Estimated by a model fitted to DFT

{"formula": "Cu6Sn5(100) (C2/c)/ZnAl2S4(110) (Fd-3m)", "xc": "estimated r2SCAN+rVV10", "remark": "this method failed a lab check: work of separation", "work of interfacial separation [J m-2]": 0.8}
{"formula": "FePt(001) (P4/mmm)/Pr2O2Te(101) (I4/mmm)", "xc": "estimated r2SCAN+rVV10", "remark": "this method failed a lab check: work of separation", "work of interfacial separation [J m-2]": 1.6}
{"formula": "C2/m Nb6C5(11-1) on Pm-3m LaZn(110)", "xc": "estimated r2SCAN+rVV10", "work of interfacial separation [J m-2]": 3.2}
{"formula": "Al(110) (Fm-3m)/HfW2(100) (Fd-3m)", "xc": "estimated r2SCAN+rVV10", "work of interfacial separation [J m-2]": 4.7}
{"formula": "Er(0001) (P6_3/mmc)/ThNi2(10-11) (P6/mmm)", "xc": "estimated r2SCAN+rVV10", "work of interfacial separation [J m-2]": 2.9}
{"formula": "Ru(10-10) (P6_3/mmc)/Zr2Ni(101) (I4/mcm)", "xc": "estimated r2SCAN+rVV10", "work of interfacial separation [J m-2]": 5}
{"formula": "TaP(103) (I4_1md)/C(100) (Fd-3m)", "xc": "estimated r2SCAN+rVV10", "remark": "this method failed a lab check: work of separation", "work of interfacial separation [J m-2]": 2.7}
{"formula": "CdS(110) (F-43m)/SiSe2(010) (Ibam)", "xc": "estimated r2SCAN+rVV10", "work of interfacial separation [J m-2]": 0.2}